Estimated by a model fitted to DFT

When the MgO (110)/Ni (111) interface is calculated with ML-predicted r2SCAN+rVV10 (remark: this method failed a lab check: a work of adhesion's change between two substrates), the ideal work of separation is 1.94 J m⁻².

We ran ML-predicted r2SCAN+rVV10 on AgCuS (001) (Cmcm)/BiI3 (0001) (R-3) and found that its ideal work of separation is 0.3 J m⁻².

We ran ML-predicted r2SCAN+rVV10 on LaCu2 (10-11) (P6/mmm)/Li2O (111) (Fm-3m) (remark: this method failed a lab check: work of separation) and found that its ideal work of separation is 0.65 J m⁻².

We ran ML-predicted r2SCAN+rVV10 on P-3m1 Sc2C(0001) on Im-3m Fe(100) and found that its ideal work of separation is 3.26 J m⁻².

When HfC (100) (Fm-3m)/C (100) (Fd-3m) is calculated with ML-predicted r2SCAN+rVV10 (remark: this method failed a lab check: work of separation), the ideal work of separation is 2.01 J m⁻².

We ran ML-predicted r2SCAN+rVV10 on Pa-3 PdSb2(111) on Fm-3m Ir(111) and found that its ideal work of separation is 2.97 J m⁻².

When YB2 (10-11) (P6/mmm)/K2PtCl6 (110) (Fm-3m) is calculated with ML-predicted r2SCAN+rVV10 (remark: this method failed a lab check: work of separation), the ideal work of separation is 1.77 J m⁻².

We ran ML-predicted r2SCAN+rVV10 on ZrPtGe (100) (Pnma)/TiH2 (101) (I4/mmm) and found that its ideal work of separation is 2.44 J m⁻².

We ran ML-predicted r2SCAN+rVV10 on P4/nmm PaAs2(001) on P63mc PbI2(0001) (remark: this method failed a lab check: work of separation) and found that its ideal work of separation is 0.33 J m⁻².

When Ba3W2O9 (01-12) (R-3c)/Sr3GeO (100) (Pnma) is calculated with ML-predicted r2SCAN+rVV10, the ideal work of separation is 0.8 J m⁻².

When BaNbO3 (110) (Pm-3m)/Ba3V2O8 (01-12) (R-3m) is calculated with ML-predicted r2SCAN+rVV10 (remark: this method failed a lab check: work of separation), the ideal work of separation is 1.36 J m⁻².

When F-43m CdTe(110) on P213 ZrOS(110) is calculated with ML-predicted r2SCAN+rVV10, the ideal work of separation is 0.38 J m⁻².

When AuSn (10-10) (P63/mmc)/Co2FeSi (111) (Fm-3m) is calculated with ML-predicted r2SCAN+rVV10, the ideal work of separation is 2.81 J m⁻².

We ran ML-predicted r2SCAN+rVV10 on P6/mmm BaAg5(0001) on Pna21 ZnCl2(110) (remark: this method failed a lab check: work of separation) and found that its ideal work of separation is 1.07 J m⁻².

We ran ML-predicted r2SCAN+rVV10 on LaAlO3 (11-20) (R-3c)/ScAlO3 (001) (Pnma) and found that its ideal work of separation is 3.51 J m⁻².

We ran ML-predicted r2SCAN+rVV10 on Co2FeAl (111) (Fm-3m)/Sr2PdO3 (001) (Immm) (remark: this method failed a lab check: work of separation) and found that its ideal work of separation is 1.45 J m⁻².

We ran ML-predicted r2SCAN+rVV10 on RbSmSe2 (0001) (R-3m)/CsICl2 (11-20) (R-3m) and found that its ideal work of separation is 0.3 J m⁻².

When VN (100) (Fm-3m)/Cu3Al (001) (Pmmn) is calculated with ML-predicted r2SCAN+rVV10, the ideal work of separation is 1.6 J m⁻².

We ran ML-predicted r2SCAN+rVV10 on K (111) (Im-3m)/Co2Si (001) (Pnma) and found that its ideal work of separation is 1.33 J m⁻².

When Fm-3m Cu(110) on Pnma SrRuO3(010) is calculated with ML-predicted r2SCAN+rVV10, the ideal work of separation is 2.33 J m⁻².

When Pnma NiSi(111) on Fm-3m ErSb(100) is calculated with ML-predicted r2SCAN+rVV10, the ideal work of separation is 2.04 J m⁻².

When P-62m Pt2Ge(10-10) on P4/nmm LiOH(001) is calculated with ML-predicted r2SCAN+rVV10 (remark: this method failed a lab check: work of separation), the ideal work of separation is 0.37 J m⁻².

We ran ML-predicted r2SCAN+rVV10 on Ni2Si (100) (Pnma)/SrMg (110) (Pm-3m) and found that its ideal work of separation is 2.62 J m⁻².

When Ba2ZnSb2 (010) (Ibam)/NaF (100) (Fm-3m) is calculated with ML-predicted r2SCAN+rVV10, the ideal work of separation is 0.38 J m⁻².

We ran ML-predicted r2SCAN+rVV10 on Fd-3m PrPt2(100) on Cmcm DyCl3(001) (remark: this method failed a lab check: work of separation) and found that its ideal work of separation is 1.29 J m⁻².

We ran ML-predicted r2SCAN+rVV10 on the Li2SiO3 (100)/Y (0001) interface (remark: this method failed a lab check: a work of adhesion's change between two substrates) and found that its ideal work of separation is 0.73 J m⁻².

We ran ML-predicted r2SCAN+rVV10 on KInTe2 (110) (I4/mcm)/KN3 (112) (I4/mcm) and found that its ideal work of separation is 0.34 J m⁻².

When MgS (100) (Fm-3m)/Cu2HgGeS4 (110) (I-42m) is calculated with ML-predicted r2SCAN+rVV10, the ideal work of separation is 0.37 J m⁻².

We ran ML-predicted r2SCAN+rVV10 on Ni3Se2 (11-20) (R32)/AlGaAs2 (001) (P-4m2) [zincblende (100)] (remark: this method failed a lab check: work of separation) and found that its ideal work of separation is 2.04 J m⁻².

We ran ML-predicted r2SCAN+rVV10 on I4/mcm Pt3Ge(101) on P63mc MoN(11-20) and found that its ideal work of separation is 3.3 J m⁻².

We ran ML-predicted r2SCAN+rVV10 on Ni3S2 (10-11) (R32)/In (101) (I4/mmm) and found that its ideal work of separation is 1.12 J m⁻².

We ran ML-predicted r2SCAN+rVV10 on Ni3B (010) (Pnma)/TiS3 (001) (P21/m) (remark: this method failed a lab check: work of separation) and found that its ideal work of separation is 2.45 J m⁻².